Surrogate-model predictions

compound & functional & remark & work of separation [J/m^2] \\
\hline
cubic GaP(100) on cubic TmN(100) & surrogate r2SCAN+rVV10 & - & 1.31 \\
cubic CdSe(110) on orthorhombic LaGaO$_3$(001) & surrogate r2SCAN+rVV10 & - & 0.74 \\
Pnma HfSi(001) on Pnma SrZnO2(101) & surrogate r2SCAN+rVV10 & this method failed a lab check: work of separation & 1.57 \\
C2/m BiSe2(10-1) on Immm Rb2PtS2(011) & surrogate r2SCAN+rVV10 & - & 0.61 \\
Cmce Ga(111) on P63/mmc AuSn(0001) & surrogate r2SCAN+rVV10 & - & 1.98 \\
tetragonal WB(001) on trigonal Ti$_2$O(0001) & surrogate r2SCAN+rVV10 & - & 5.5 \\
Sn(100) on LaGaO$_3$(010) & surrogate r2SCAN+rVV10 & this method failed a lab check: a work of adhesion's change between two substrates & 1.37 \\
P63/mmc Ti2GaN(0001) on Pm-3m HoTl(100) & surrogate r2SCAN+rVV10 & - & 3.36 \\
P63/mmc Nb4AlC3(0001) on Cmcm ZrTe5(010) & surrogate r2SCAN+rVV10 & - & 2.08 \\
tetragonal NbGa$_3$(112) on hexagonal Mg(0001) & surrogate r2SCAN+rVV10 & - & 2.01 \\
orthorhombic TaB(010) on cubic Sr$_3$SnO(100) & surrogate r2SCAN+rVV10 & - & 2.2 \\
orthorhombic PtGeSe(010) on tetragonal Sr$_3$Ti$_2$O$_7$(001) & surrogate r2SCAN+rVV10 & - & 0.49 \\
rhombohedral NaErS$_2$(0001) on rhombohedral YOF(0001) & surrogate r2SCAN+rVV10 & - & 0.31 \\
K(110) on W2C(111) (ζ-Fe2N structure) & surrogate r2SCAN+rVV10 & this method has passed no lab check, and failed one on pairs that react & 1.08 \\
tetragonal In(110) on cubic SrPd$_2$(110) & surrogate r2SCAN+rVV10 & - & 2.32 \\
Pmc21 AlGaN2(110) [wurtzite (10-10)] on P4/mbm RbAlF4(100) & surrogate r2SCAN+rVV10 & - & 1.31 \\
cubic Rh(111) on rhombohedral ZnSnF$_6$(01-12) & surrogate r2SCAN+rVV10 & this method failed a lab check: work of separation & 0.42 \\
hexagonal MoC(10-11) on tetragonal TaNi$_2$(001) & surrogate r2SCAN+rVV10 & - & 4.32 \\
rhombohedral InF$_3$(01-12) on tetragonal Ba$_2$CaWO$_6$(101) & surrogate r2SCAN+rVV10 & - & 0.79 \\
hexagonal CdS(11-20) on tetragonal BaS$_3$(100) & surrogate r2SCAN+rVV10 & - & 0.38 \\
cubic Pd(111) on rhombohedral As(0001) & surrogate r2SCAN+rVV10 & - & 2.13 \\
orthorhombic Ag$_3$Sn(021) on rhombohedral KLaS$_2$(10-14) & surrogate r2SCAN+rVV10 & this method failed a lab check: work of separation & 0.64 \\
orthorhombic Cr$_3$C(001) on monoclinic TiS$_3$(001) & surrogate r2SCAN+rVV10 & this method failed a lab check: work of separation & 4.74 \\
cubic LaMg(110) on cubic Al(111) & surrogate r2SCAN+rVV10 & - & 2.06 \\